Neural-network predictions:

Formula & Functional & Remark & Effective work function [eV] \\
\hline
interface between Sn$_{3}$Ir and a-HfO$_{2}$ & ML-r2SCAN meta-GGA & a learned potential made the glass; this method failed a lab check & 4.2 \\
Si3Rh on amorphous HfO2 with 4.5 O/nm² between them & ML-r2SCAN meta-GGA & a learned potential made the glass; this method failed a lab check & 3.9 \\
crystalline Au3Ca on amorphous Al2O3 & ML-r2SCAN meta-GGA & a learned potential made the glass; this method failed a lab check & 4.1 \\
largely disordered Hf3Sr on amorphous HfO2 with 7 O/nm² between them & ML-r2SCAN meta-GGA & a learned potential made the glass; this method failed a lab check & 3.3 \\
crystalline Pd3Mo on amorphous ZrO2 with 7 O/nm² between them & ML-r2SCAN meta-GGA & a learned potential made the glass; this method failed a lab check & 5.5 \\
interface between CdNb and a-Al$_{2}$O$_{3}$ & ML-r2SCAN meta-GGA & a learned potential made the glass; this method failed a lab check & 3.9 \\
GaSi on amorphous ZrO2 & ML-r2SCAN meta-GGA & a learned potential made the glass; this method failed a lab check & 3.9 \\
interface between largely disordered AlHf and a-ZrO$_{2}$, interfacial oxygen 4.5 nm⁻² & ML-r2SCAN meta-GGA & a learned potential made the glass; this method failed a lab check & 3.6 \\
interface between HfSn and a-HfO$_{2}$ & ML-r2SCAN meta-GGA & a learned potential made the glass; this method failed a lab check & 3.6 \\
interface between crystalline MoTiC$_{2}$ and a-ZrO$_{2}$ & ML-r2SCAN meta-GGA & a learned potential made the glass; this method failed a lab check & 4.2 \\
MgV on amorphous ZrO2 & ML-r2SCAN meta-GGA & a learned potential made the glass; this method failed a lab check & 3.6 \\
interface between largely disordered Tl$_{3}$Zr and a-HfO$_{2}$ & ML-r2SCAN meta-GGA & a learned potential made the glass; this method failed a lab check & 3.6 \\